Estimated by a model fitted to DFT

Formula & Method & Remark & Work of separation [J/m²] \\
\hline
Au (110) deposited on BaTe$_{3}$ (101) & ML-predicted r2SCAN+rVV10 & this method failed a lab check: work of separation & 1.21 \\
ZrNi$_{3}$ (10$\bar{1}$1) deposited on Mg$_{2}$Sn (110) & ML-predicted r2SCAN+rVV10 & this method failed a lab check: work of separation & 2.82 \\
fcc Co (110) deposited on Ag$_{2}$BaSnS$_{4}$ (100) & ML-predicted r2SCAN+rVV10 & this method failed a lab check: work of separation & 1.94 \\
SrCO$_{3}$ (101) deposited on CdP$_{2}$ (010) & ML-predicted r2SCAN+rVV10 & - & 0.55 \\
Ag$_{2}$O$_{3}$ (110) deposited on CaCO$_{3}$ (0001) & ML-predicted r2SCAN+rVV10 & - & 1.19 \\
R-3m PdCoO2(0001) on Fm-3m SnTe(111) & ML-predicted r2SCAN+rVV10 & this method failed a lab check: work of separation & 2.76 \\
I4/mmm Y2BiO2(001) on Fm-3m Al(111) & ML-predicted r2SCAN+rVV10 & - & 2.13 \\
SnF$_{4}$ (001) deposited on LiI (110) & ML-predicted r2SCAN+rVV10 & - & 0.32 \\
Ag$_{3}$Sn (001) deposited on MoB$_{2}$ (10$\bar{1}$1) & ML-predicted r2SCAN+rVV10 & - & 2.69 \\
SrVO$_{3}$ (110)–Tl (0001) interface & ML-predicted r2SCAN+rVV10 & this method has passed no lab check, and failed one on pairs that react & 0.53 \\
I4/mcm Nb5Ge3(110) on Fd-3m YNi2(111) & ML-predicted r2SCAN+rVV10 & - & 3.26 \\
P4/nmm ZrS(001) on Pm-3m ScPt3(100) & ML-predicted r2SCAN+rVV10 & - & 1.96 \\